Machine-learning estimates, not calculations

hexagonal InN(101̄0) covered by monoclinic Pd₇Se₂(001)
functional: ML-r²SCAN+rVV10
remark: this method failed a lab check: work of separation
work of separation: 1.98 J m-2

hexagonal AgAlO₂(101̄0) covered by hexagonal MnSb(101̄0)
functional: ML-r²SCAN+rVV10
remark: this method failed a lab check: work of separation
work of separation: 0.7 J m-2